Estimates, from a fitted model

For each compound: ML-estimated thermal conductivity κ [W m⁻¹ K⁻¹]; ML-estimated formation enthalpy [eV/atom]; ML-estimated Debye temperature [kelvins]; ML-estimated average volume per atom [Å³/atom]
Li1 Se4 Yb1 1.19, -1.19, 215, 22.6
Lu1 O3 Tb1 2.62, -3.87, 395, 13.77
Dy4Ge3S12 1.46, -1.45, 276, 22.7
PbP7 3.20, -0.03, 283, 21.0
Rb3BeBi2I6Cl5 0.274, -1.19, 123, 36.9
Gd5 Li1 S8 1.30, -2.25, 280, 21.4
Cd0.5Hg0.5Te 1.27, -0.32, 144, 33.8
C2 Ca5 O13 Pb2 1.86, -2.34, 368, 13.17